Estimates only: a machine-learned model predicted what each named method would give, and no value below is a calculation or measurement. Some random noise has been added.

The interface segregation energy (lowest-energy interface site minus semiconductor bulk site) that ML-estimated DFT-r2SCAN assigns to interstitial Mo at the plane of contact between Pd2Ge and SiGe(100) (remark: an idealized interface) is -1.44 eV.
As for Cr(110)/MgO(110) with Cl at an areal density of 5.4 nm^-2 between film and substrate (remark: this method failed a lab check: a work of adhesion's change between two substrates), the relaxed interfacial work of separation with ML-estimated r2SCAN+rVV10 comes out at 0.6 J/m^2.
Applied to PtCoO2(01-12) covered first with C at 13.8 atoms per nm² and then with Ni(001) (remark: not checked against measurements), ML-estimated DFT-r2SCAN gives the work of separation after relaxation as about 0.9 J/m^2.
With the ML-estimated DFT-r2SCAN functional, the work of separation (relaxed, with the impurity staying on whichever surface gives the lower energy) for the CuAu(101)/Ti-ended TiB2(0001) junction incorporating C impurities at 1.3e15 cm⁻² (remark: not checked against measurements) works out to about 1.6 J/m^2.
Property: segregation energy per dopant atom; system: the N interstitial in the interfacial region of Ni3Ge/Ge(100) (remark: an idealized interface); ML-estimated DFT-r2SCAN value: about -1.31 eV.
Applied to the (Ge_In + Sc_i) complex in zinc-blende indium monophosphide, ML-estimated DFT-HSE06 gives the binding energy (positive if they attract) (between neutral defects) as 0.0 eV.
Modelling Pt(111) in contact with AlF3(01-12) across an interface containing 0.80 ML of Mg (remark: not checked against measurements) with ML-estimated DFT-r2SCAN, one finds that the relaxed separation work is 0.79 J/m^2.
ML-estimated DFT-HSE06 | an extra Mo atom between lattice sites bound to the B2V cluster in diamond cubic Si (Fd-3m) | attachment energy (one extra neutral interstitial joining a neutral cluster, positive if bound) | 3.91 eV
In ML-estimated r2SCAN+rVV10, the relaxed separation energy per unit area associated with the Cd(0001)/Al-ended AlB2(0001) interface with 3.7 atoms of N per square nanometre (remark: this method has passed no lab check, and failed one on pairs that react) is 0.7 J/m^2.
Applied to a vacant site bordered by three C in substitutional positions in diamond cubic Si (Fd-3m), ML-estimated DFT-HSE06 gives the cluster binding energy (isolated neutral vacancy and dopants minus the neutral cluster) as 1.18 eV.
The work of separation (relaxed, with the impurity staying on whichever surface gives the lower energy) obtained with ML-estimated r2SCAN+rVV10 for In(101)/ZnO(10-10) with B at an areal density of 8.5 nm^-2 between film and substrate (remark: this method failed a lab check: a work of adhesion's change between two substrates) is 1.4 J/m^2.
According to ML-estimated DFT-HSE06, the binding energy (positive if they attract) (between neutral defects) for Sc_i–C_N in wurtzite GaN (#186) equals 3.4 eV.
